Estimated by a model fitted to DFT

## Pmmn CuTe(001) on P63/mmc Hf3Al3C5(0001)
estimated r2SCAN+rVV10 results
work of separation: 1.48 J/m²

## barium hexafluorostannate (11-20) covered by fcc cobalt(100)
estimated r2SCAN+rVV10 results
remark: this method failed a lab check: work of separation
work of separation: 0.33 J/m²

## sodium magnesium fluoride (001) covered by tungsten disulfide (0001)
estimated r2SCAN+rVV10 results
work of separation: 0.22 J/m²

## CuAl(001) covered by Ta2Ni(101)
estimated r2SCAN+rVV10 results
work of separation: 4.41 J/m²

## iridium(110) covered by Ti8Se3(20-1)
estimated r2SCAN+rVV10 results
work of separation: 6.59 J/m²

## vanadium(110) on TaN-terminated ε-TaN-type tantalum nitride (11−21)
estimated r2SCAN+rVV10 results
remark: this method has passed no lab check, and failed one on pairs that react
work of separation: 4.14 J/m²

## gallium arsenide (110) covered by PrPt2(110)
estimated r2SCAN+rVV10 results
remark: this method failed a lab check: work of separation
work of separation: 1.91 J/m²

## I4/mmm Ca4Bi2O(001) on P-6m2 GaSe(0001)
estimated r2SCAN+rVV10 results
work of separation: 0.35 J/m²

## YZn(100) covered by cobalt monogermanide (100)
estimated r2SCAN+rVV10 results
work of separation: 3.46 J/m²

## tin disulfide (0001) covered by Ti8C5(0001)
estimated r2SCAN+rVV10 results
remark: this method failed a lab check: work of separation
work of separation: 3.98 J/m²

## niobium phosphide (001) covered by TmIn3(111)
estimated r2SCAN+rVV10 results
work of separation: 3.2 J/m²

## copper gallium sulfide (110) covered by Hf5Te4(110)
estimated r2SCAN+rVV10 results
remark: this method failed a lab check: work of separation
work of separation: 0.8 J/m²